YRh5 on Si(001), with segregated H / ML-r2SCAN with HSE06 band edges (remark: this method failed a lab check) / n-SBH: 0.53 eV
a-Ta0.8P0.2O1.7 on a 4H-SiC substrate / ML-r2SCAN with hybrid band edges (remark: a learned potential made the glass; this method failed a lab check) / conduction band discontinuity (barrier for electrons): 0.53 eV